Estimates, from a fitted model

# ML-estimated volume per atom [Å³ per atom]; ML-estimated T_m [K]; ML-estimated bulk modulus [gigapascals]; ML-estimated formation enthalpy [eV atom⁻¹]; ML-estimated Debye temperature Θ_D [kelvins]
cesium hexafluorotantalate [Cmme]: 18.1, 618, 14, -3.43, 150
Gd-Ga-Pd compound GdGaPd₂: 18.3, 1488, 100, -0.85, 212
BiCr₃B₄O₁₂ [C2/c]: 9.9, 1671, 170, -2.37, 590
niobium chromium oxide (NbCrO): 12.3, 2125, 210, -1.44, 503
ZrZnO3: 11.5, 1924, 180, -2.97, 503
Fe₅Si₂Pt₅C₂ [Cmc2₁]: 12.8, 1388, 220, -0.29, 284
NaZnHWO₅: 12.2, 1000, 60, -1.95, 334
Tm₃Cu₂PO₈: 12.2, 1738, 140, -2.93, 385
CCl5S5O3F: 22, 315, 10, -0.60, 175
RbSr3Br7: 34, 987, 20, -2.39, 159
barium niobium bismuth oxide (BaNb₂Bi₂O₉): 14.0, 1533, 90, -2.44, 349
Zn₃P₈Pb₄O₂₇: 12.6, 1142, 64, -2.22, 361
NaErMo2O8: 13.3, 1378, 90, -2.52, 342
CoSeCl₇: 27, 387, 11, -0.60, 162
SiHg₂H₆BNF₂: 12.0, 454, 21, -0.72, 189
Ag2SbF6: 15.2, 661, 35, -1.86, 186